Properties predicted by machine learning (not calculations)

## Ca3BaTi2As6 (C2/m)
ML-DFT-r2SCAN results
unscreened Drude plasma frequency ħω_p: 2.46 eV

## Ce2CoCuGe4 (Amm2)
ML-DFT-r2SCAN results
unscreened Drude plasma frequency ħω_p: 2.15 eV

## Mg₃CoGa₃ (C2/m)
ML-DFT-r2SCAN results
unscreened Drude plasma frequency ħω_p: 4.15 eV

## ordered Hg₀.₈Cd₀.₂Se (I-4)
ML-DFT-r2SCAN results
unscreened Drude plasma frequency ħω_p: 1.63 eV

## La₂Er₃Al₃Au₅ (Cmm2)
ML-DFT-r2SCAN results
unscreened Drude plasma frequency ħω_p: 2.66 eV

## YAg₂Th (Cmcm)
ML-DFT-r2SCAN results
unscreened Drude plasma frequency ħω_p: 3.20 eV

## Y5O3 (I4/mcm)
ML-DFT-r2SCAN results
unscreened Drude plasma frequency ħω_p: 1.93 eV

## Pt₃SiB (C2/m)
ML-DFT-r2SCAN results
unscreened Drude plasma frequency ħω_p: 4.57 eV